At the ML-r2SCAN level, ZrTi2N4 [#91] (remark: without LO-TO splitting) shows a highest-frequency Γ mode without LO–TO splitting of 750 1/cm. According to ML-r2SCANh, MgBe25AlAgTe28 [I-42d] (remark: without LO-TO splitting) has a highest-frequency Γ mode without LO–TO splitting of 565 1/cm. At the ML-r2SCAN level, Ba3Cr2SeO9 [Immm] (remark: without LO-TO splitting) shows a highest-frequency Γ mode without LO–TO splitting of 731 1/cm. According to ML-r2SCAN, Y10PtIn3 [#225] (remark: without LO-TO splitting) has a highest-frequency Γ mode without LO–TO splitting of 185 1/cm. According to ML-r2SCAN+rVV10, MgAl2Sb2Se4 [#164] (remark: without LO-TO splitting) has a highest-frequency Γ mode without LO–TO splitting of 441 1/cm. According to ML-r2SCAN, MgCd3Te4 [#121] (remark: without LO-TO splitting) has a highest-frequency Γ mode without LO–TO splitting of 247 1/cm. At the ML-r2SCAN+U level, Li3Ni2F7 [#36] (remark: without LO-TO splitting) shows a highest-frequency Γ mode without LO–TO splitting of 557 1/cm. At the ML-r2SCAN+U level, CuSnO3 [R3c] (remark: without LO-TO splitting) shows a highest-frequency Γ mode without LO–TO splitting of 688 1/cm. According to ML-r2SCANh, MgSiO3 [R-3] (remark: without LO-TO splitting) has a highest-frequency Γ mode without LO–TO splitting of 814 1/cm. At the ML-r2SCAN level, Ba5Lu8Zn4O21 [I4/m] (remark: without LO-TO splitting) shows a highest-frequency Γ mode without LO–TO splitting of 618 1/cm. At the ML-HSE06 level, Li3YSc2O6 [#141] (remark: without LO-TO splitting) shows a highest-frequency Γ mode without LO–TO splitting of 664 1/cm. At the ML-r2SCANh level, BaSrTi2O6 [#123] (remark: without LO-TO splitting) shows a highest-frequency Γ mode without LO–TO splitting of 721 1/cm. At the ML-r2SCAN level, Ca3Cu6(PO4)8 [P1] (remark: without LO-TO splitting) shows a highest-frequency Γ mode without LO–TO splitting of 1170 1/cm. At the ML-r2SCAN0 level, SrGaO2Cl [#12] (remark: without LO-TO splitting) shows a highest-frequency Γ mode without LO–TO splitting of 750 1/cm. According to ML-r2SCAN, MgPt(AlO3)2 [R-3] (remark: without LO-TO splitting) has a highest-frequency Γ mode without LO–TO splitting of 735 1/cm. According to ML-r2SCAN, Zn3Cu2SiS5O [P3m1] (remark: without LO-TO splitting) has a highest-frequency Γ mode without LO–TO splitting of 741 1/cm.